Surrogate-model predictions (not first-principles results).

| formula | space group | case | theory | remark | result |
|---|---|---|---|---|---|
| Ti3SiC2 on AlGaN2(0001) | - | - | ML-r²SCAN with HSE06 band edges | this method failed a lab check | n-type Schottky barrier height 2.2 eV |
| a-In-B-Sn-O (cation ratio In:B:Sn = 80:10:10) | - | - | ML-r²SCAN+rVV10 | a learned potential made the glass | formation energy -1.9 eV/atom |
| Nb-B metallic glass (24 at.% B, balance Nb, ρ = 1.629 g/cm³) | - | - | ML-r²SCAN+rVV10 | a learned potential made the glass | formation energy 0.0 eV/atom |
| BaMo4O8(PO4)2 | I-42m | F on O's site | ML-r²SCAN with HSE06 band edges | further charges may be stable | (0/-1) CTL above the VBM 2.4 eV |